## body-centered tetragonal In(101)/C15 ScNi2(100) interface
ML-r2SCAN+rVV10 results
minimum interfacial distance: 2.57 Å

## cubic InP(110)/orthorhombic Y3Ge4(001) interface
ML-r2SCAN+rVV10 results
minimum interfacial distance: 2.55 Å

## orthorhombic PtGe(001)/monoclinic MoO2(100) interface
ML-r2SCAN+rVV10 results
minimum interfacial distance: 1.84 Å

## Pm-3m TiTc(110) on P63/mmc MoSe2(0001)
ML-r2SCAN+rVV10 results
minimum interfacial distance: 2.48 Å

## rhombohedral TlBiS2(10-14)/rhombohedral LaSb5O12(10-11) interface
ML-r2SCAN+rVV10 results
minimum interfacial distance: 2.23 Å

## P63/mmc Al5C3N(0001) on I-42d CuInS2(103)
ML-r2SCAN+rVV10 results
minimum interfacial distance: 2.18 Å

## cubic InP(100)/rhombohedral Te4O9(0001) interface
ML-r2SCAN+rVV10 results
minimum interfacial distance: 2.24 Å

## cubic ZrMo2(100)/trigonal Sm2O2S(01-11) interface
ML-r2SCAN+rVV10 results
minimum interfacial distance: 2.06 Å

## P-3m1 HfS2(0001) on P63/mmc Mg(0001)
ML-r2SCAN+rVV10 results
minimum interfacial distance: 2.50 Å

## C15 HfMo2(100)/cubic RbHgF3(100) interface
ML-r2SCAN+rVV10 results
minimum interfacial distance: 2.02 Å

## P-3m1 MgCl2(0001) on R3m Sb2TeSe2(0001), fit 2
ML-r2SCAN+rVV10 results
minimum interfacial distance: 3.71 Å

## rhombohedral Al2O3(01-12)/tetragonal TmOI(001) interface
ML-r2SCAN+rVV10 results
minimum interfacial distance: 3.21 Å

## P213 PdGa(100) on P4/nmm CuMnAs(001)
ML-r2SCAN+rVV10 results
minimum interfacial distance: 2.49 Å

## R-3m PdCoO2(01-15) on Fm-3m SrS(100)
ML-r2SCAN+rVV10 results
minimum interfacial distance: 2.29 Å

## cubic antiperovskite Ca3PN(110)/kesterite Cu2ZnSnS4(001) interface, fit 2
ML-r2SCAN+rVV10 results
minimum interfacial distance: 1.89 Å

## cubic BaSnO3(100)/orthorhombic BaAg2(011) interface
ML-r2SCAN+rVV10 results
minimum interfacial distance: 2.53 Å